Rough figures, taken from calculations and perturbed at random.

[approximate r2SCAN] The upper bound to the energy barrier for migration in three dimensions for tungsten diffusing interstitially in InGaZnO4 (P2/m, ordered crystalline, q = +6) (remark: In r2SCAN a form with the displaced host atom further from the guest, or the host further rearranged, lies up to 2.0 eV below the lowest compact form) is 2.87 eV.
For reference, the approximate r2SCAN+rVV10 work of adhesion W_adh for rigid separation for GaS monolayer supported on CuZn(110) is about 0.05 J m-2.
Note on P_Si at the a-Ti0.50(Si,Ge)0.50/Si0.5Ge0.5 contact (sample 1, plane 1, site 3, neighbors: 1 Ti, 1 Ge, 2 Si): segregation energy ΔE_seg vs. bulk with approximate r2SCAN (VASP, relaxed, force limit: 0.01) is about -0.9 eV.
Method: approximate r2SCAN with HSE06 band edges; property: Φ_Bp; structure: Lu5Si3/AlN(000-1) (remark: this method failed its lab check); value: 3.56 eV.
What does approximate r2SCAN give for the GB segregation energy at the energetically preferred site of H solute in Ti at 750 K? -0.4 eV.
Within approximate HSE06, the binding energy E_b (neutral pair from neutral constituents, > 0 is attractive) for the complex formed by a beryllium-on-gallium substitution and an iron-on-gallium substitution (Be_Ga–Fe_Ga) in GaN comes to about 0.03 eV.
[approximate r2SCAN] The per-defect segregation energy for a Σ = 9 (221) grain boundary in Mo with solute C in interstitial void 1 is about -1.63 eV.
For a Σ13(510) grain boundary in Mo with O in hole 1, the per-defect segregation energy at the approximate r2SCAN (VASP, on a learned potential's structure, cutoff ev: 450, mesh ang: 32, semicore: True) level of theory is about -2.22 eV.
The table lists the approximate HSE06+SOC segregation energy ΔE_seg vs. bulk for wide sample 6 of the Si0.5Ge0.5/amorphous Ti0.50(Si,Ge)0.50 interface with Ga in place of Si at site 3 of layer 2 (surrounded by 2 Ge and 2 Si) as about -0.60 eV.
For the (0/+1) charge transition level above the VBM of the complex formed by a sulfur-on-nitrogen substitution and a sulfur-on-nitrogen substitution (S_N–S_N) in AlN, approximate r2SCAN yields about 4.50 eV.
Going by approximate r2SCAN with HSE06 band edges, the Φ_Bp for YSi/Ge(111) should be about 0.13 eV.
